Estimates for ideal, clean interfaces

P63/mmc VP(10-10) on Pm-3m CoAl(110)
functional: ML-predicted r2SCAN+rVV10
work of separation: 2.88 J m-2

CsO(011)/hexagonal BN(0001) junction
functional: ML-predicted r2SCAN+rVV10
work of separation: 0.21 J m-2

Fm-3m Rh(110) on P-3m1 TiS2(0001)
functional: ML-predicted r2SCAN+rVV10
remark: this method failed a lab check: work of separation
work of separation: 2.13 J m-2

NiSb(10-11)/NiO(100) junction
functional: ML-predicted r2SCAN+rVV10
remark: this method failed a lab check: work of separation
work of separation: 1.49 J m-2

GaAs(110)/CaGeN2(110) junction
functional: ML-predicted r2SCAN+rVV10
work of separation: 0.7 J m-2

I41/amd Sn(101) on P2/c ZnWO4(110)
functional: ML-predicted r2SCAN+rVV10
remark: this method failed a lab check: work of separation
work of separation: 0.69 J m-2

Pnnm InS(101) on P63/mmc GaS(0001)
functional: ML-predicted r2SCAN+rVV10
work of separation: 0.33 J m-2

cubic C(110)/Ge(110) junction
functional: ML-predicted r2SCAN+rVV10
work of separation: 3.72 J m-2

NbO(100)/LaSe(100) junction
functional: ML-predicted r2SCAN+rVV10
work of separation: 2.49 J m-2

Ca(111) on pseudobrookite-structured Ta3N5(110)
functional: ML-predicted r2SCAN+rVV10
remark: this method failed its lab check
work of separation: 1.88 J m-2

YZn(110)/Sb2Te2Se(0001) junction
functional: ML-predicted r2SCAN+rVV10
remark: this method failed a lab check: work of separation
work of separation: 1.69 J m-2

CuZn(110) on Ta-terminated 211 MAX-structured Ta2AlC(0001)
functional: ML-predicted r2SCAN+rVV10
remark: this method has passed no lab check, and failed one on pairs that react
work of separation: 3.95 J m-2

Au(001) on CaCO3(10−14) (calcite structure)
functional: ML-predicted r2SCAN+rVV10
remark: this method failed a lab check: a work of adhesion's change between two substrates
work of separation: 0.57 J m-2

NdSe(100)/UO3(110) junction
functional: ML-predicted r2SCAN+rVV10
remark: this method failed a lab check: work of separation
work of separation: 1.92 J m-2

Pm-3m YbHg(100) on Imma BaAg2(011)
functional: ML-predicted r2SCAN+rVV10
work of separation: 1.45 J m-2

TiAl3(112)/KAuO2(010) junction
functional: ML-predicted r2SCAN+rVV10
remark: this method failed a lab check: work of separation
work of separation: 0.28 J m-2

CdF2(111)/MgTa2O6(100) junction
functional: ML-predicted r2SCAN+rVV10
work of separation: 1.26 J m-2

V6C5(0001)/TiRu(111) junction
functional: ML-predicted r2SCAN+rVV10
work of separation: 5.13 J m-2

AlF3(0001)/FeP2(010) junction
functional: ML-predicted r2SCAN+rVV10
work of separation: 0.81 J m-2

ZrTe2(0001)/Ge(110) junction
functional: ML-predicted r2SCAN+rVV10
remark: this method failed a lab check: work of separation
work of separation: 0.38 J m-2

Ni3Sn4(20-1)/Ge(110) junction
functional: ML-predicted r2SCAN+rVV10
remark: this method failed a lab check: work of separation
work of separation: 1.93 J m-2

P-3m1 Ag2BaS2(10-11) on Cmcm AgCuS(100)
functional: ML-predicted r2SCAN+rVV10
work of separation: 0.51 J m-2